## (001)-oriented Cs2Zn2In2Te5 surface (I-4)
ML-r²SCAN+rVV10 results
ionization energy: 3.0 eV

## BaRuO2Cl (Cmcm), (130) surface
ML-DFT (r2SCAN) results
ionization energy: 3.6 eV

## (110)-oriented Cd3TeS2 surface (Cmc21)
ML-DFT (r2SCAN) results
ionization energy: 6.1 eV

## (013)-oriented Zr7NbO16 surface (Immm)
ML-DFT (r2SCAN) results
ionization energy: 4.0 eV

## (0001)-oriented Sn2Mo3O8 surface (R-3m)
ML-DFT (r2SCAN) results
ionization energy: 4.8 eV

## (111)-oriented Nb5O12F surface (Pmma)
ML-r²SCAN+rVV10 results
ionization energy: 7.4 eV

## (110)-oriented In2SiSe surface (I-42d)
ML-r²SCAN+rVV10 results
ionization energy: 5.1 eV

## Be2AlO2(BO3) (Imma), (100) face
ML-DFT (r2SCAN) results
ionization energy: 6.7 eV